These calculated values have been blurred a little, so none is exact

| crystal | space group | case | theory | remark | result |
|---|---|---|---|---|---|
| diamond cubic Si | #227 | sodium–boron complex (Na<sub>i</sub>–B<sub>Si</sub>) | approximate DFT-HSE06 | - | binding energy E<sub>b</sub> (energy cost of separating the pair) for neutral pair from neutral constituents 0.77 eV |
| monoclinic ZrO<sub>2</sub> | - | fluorine–carbon complex (FO–CO) | approximate DFT-HSE06 | the host may rearrange around C_O(+4) | binding energy E<sub>b</sub> (energy cost of separating the pair) for C<sub>O</sub><sup>+4</sup> + F<sub>O</sub><sup>+1</sup> ⇌ (C<sub>O</sub>-F<sub>O</sub>)<sup>+5</sup> -0.22 eV |
| rhombohedral LaAlO3 | R-3c | N on O's site next to Si on Al's site | approximate DFT-HSE06 | - | binding energy E<sub>b</sub> (energy cost of separating the pair) for N<sub>O</sub><sup>-1</sup> + Si<sub>Al</sub><sup>+1</sup> ⇌ (N<sub>O</sub>-Si<sub>Al</sub>)<sup>0</sup> 0.18 eV |
| α-quartz SiO<sub>2</sub> | - | sulfur–aluminum complex (SO–AlSi) | approximate DFT-HSE06 | - | binding energy E<sub>b</sub> (energy cost of separating the pair) for Al<sub>Si</sub><sup>-1</sup> + S<sub>O</sub><sup>0</sup> ⇌ (Al<sub>Si</sub>-S<sub>O</sub>)<sup>-1</sup> 0.18 eV |
| zinc-blende CdTe | F-43m | Cl on Te's site next to In on Cd's site | approximate DFT-HSE06 | - | binding energy E<sub>b</sub> (energy cost of separating the pair) for Fermi level in the middle of the gap -0.39 eV |
| monoclinic Ga<sub>2</sub>O<sub>3</sub> | - | nitrogen–carbon complex (NO–CO) | approximate DFT-HSE06 | - | binding energy E<sub>b</sub> (energy cost of separating the pair) for neutral pair from neutral constituents 1.95 eV |
| 4H-SiC | #186 | boron–aluminum complex (BC–AlSi) | approximate DFT-HSE06 | - | binding energy E<sub>b</sub> (energy cost of separating the pair) for Al<sub>Si</sub><sup>0</sup> + B<sub>C</sub><sup>0</sup> ⇌ (Al<sub>Si</sub>-B<sub>C</sub>)<sup>0</sup> 1.03 eV |
| β-Si<sub>3</sub>N<sub>4</sub> | #176 | oxygen–carbon complex (O<sub>i</sub>–C<sub>Si</sub>) | approximate DFT-HSE06 | C_Si–O_i(+2) can rearrange into a lower defect; C_Si–O_i can rearrange into a lower defect; the host may rearrange around C_Si–O_i(+2) | binding energy E<sub>b</sub> (energy cost of separating the pair) for C<sub>Si</sub><sup>+1</sup> + O<sub>i</sub><sup>+1</sup> ⇌ (C<sub>Si</sub>-O<sub>i</sub>)<sup>+2</sup> 1.44 eV |